Machine-learning estimates, not calculations

surrogate r2SCAN+rVV10 run on Pm-3m TiRe(100) on Fm-3m PbF2(111) (remark: this method failed a lab check: work of separation) finished: work of separation per unit area = 1.98 J m⁻²
surrogate r2SCAN+rVV10 run on Pm-3m YMg(110) on Pbca HfO2(010) (remark: this method failed a lab check: work of separation) finished: work of separation per unit area = 2.29 J m⁻²
surrogate r2SCAN+rVV10 run on cubic Ag(111)/cubic HoHg(100) junction finished: work of separation per unit area = 2.35 J m⁻²
surrogate r2SCAN+rVV10 run on P4/mmm FePd(001) on P63/mmc Ti3Al(0001) finished: work of separation per unit area = 4.6 J m⁻²
surrogate r2SCAN+rVV10 run on ruthenium diboride-type RuB2(210) with a Pt(001) overlayer (remark: this method has passed no lab check, and failed one on pairs that react) finished: interface separation energy = 4.39 J m⁻²
surrogate r2SCAN+rVV10 run on trigonal Ta2N(10-10)/hexagonal Ti2AlC(0001) junction finished: work of separation per unit area = 4.2 J m⁻²
surrogate r2SCAN+rVV10 run on tetragonal Ba2ZrS4(001)/cubic RbCaF3(100) junction finished: work of separation per unit area = 0.6 J m⁻²
surrogate r2SCAN+rVV10 run on hexagonal ZrTe(10-10)/monoclinic LaTaO4(001) junction (remark: this method failed a lab check: work of separation) finished: work of separation per unit area = 0.45 J m⁻²
surrogate r2SCAN+rVV10 run on Pm-3m LaCd(111) on Fm-3m BaF2(111) (remark: this method failed a lab check: work of separation) finished: work of separation per unit area = 0.65 J m⁻²
surrogate r2SCAN+rVV10 run on rhombohedral ZnPtF6(01-12)/tetragonal Ba2PbO4(110) junction finished: work of separation per unit area = 1.12 J m⁻²
surrogate r2SCAN+rVV10 run on monoclinic Pt3Si(110)/hexagonal NbGe2(10-10) junction finished: work of separation per unit area = 3.21 J m⁻²
surrogate r2SCAN+rVV10 run on hexagonal NbN(10-10)/cubic Al(100) junction finished: work of separation per unit area = 2.58 J m⁻²
surrogate r2SCAN+rVV10 run on orthorhombic IrGe(001)/orthorhombic CaNb2O6(100) junction (remark: this method failed a lab check: work of separation) finished: work of separation per unit area = 1.08 J m⁻²
surrogate r2SCAN+rVV10 run on cubic MgAg(100)/monoclinic MoO2(010) junction finished: work of separation per unit area = 1.98 J m⁻²
surrogate r2SCAN+rVV10 run on rhombohedral B13C2(01-12)/cubic Li2S(110) junction (remark: this method failed a lab check: work of separation) finished: work of separation per unit area = 1.25 J m⁻²
surrogate r2SCAN+rVV10 run on cubic HoRh(100)/TiSi2(111) (Fddd) junction finished: work of separation per unit area = 4.2 J m⁻²